Surrogate-model predictions

B on Zr's site next to Ti on Zr's site in monoclinic ZrO2 (space group P21/c) was studied in ML-estimated HSE06, where its complex binding energy, B_Zr(+2) + Ti_Zr(+1) → B_Zr–Ti_Zr(+3) equals 0.26 eV.
Within ML-predicted HSE06, Be occupying one Y site directly beside an extra Li atom between lattice sites in cubic Y2O3 is found to have a binding energy, neutral complex from neutral partners of 5.19 eV.
Within ML-estimated r2SCAN, the +2 state of Ba(Si) diffusing via V(Si) in Si (diamond-cubic) is found to have a hopping barrier for long-range diffusion of 2.58 eV.
The F_O-Fe_i complex in hafnon (HfSiO4) was studied in ML-predicted HSE06, where its energy lowering upon pairing, F_O(+1) + Fe_i(+2) → F_O–Fe_i(+3) equals -0.76 eV.
The first-neighbour pair formed by Li at a site normally held by Ga and the Zr-on-Ga substitution in wurtzite GaN was studied in ML-predicted HSE06, where its binding energy of the 0 complex equals 0.74 eV.
A Re atom occupying a Hf site next to an extra, interstitial Cu atom in monoclinic HfO2 was studied in ML-predicted HSE06 (remark: shallow levels aren't counted), where its E(-1/-2) − E_VBM equals 5.02 eV.
A complex of substitutional As on the Zr sublattice and a B_Zr substitution in Hf0.5Zr0.5O2 in hafnia's polar orthorhombic form, with Hf and Zr in alternate (001) planes was studied in surrogate HSE06, where its complex binding energy, As_Zr(+1) + B_Zr(-1) → As_Zr–B_Zr(0) equals 0.77 eV.
Within ML-predicted HSE06, Ga on In's site next to Sn on In's site in zinc-blende InP (space group F-43m) is found to have a pair binding energy at total charge +1 of 0 eV.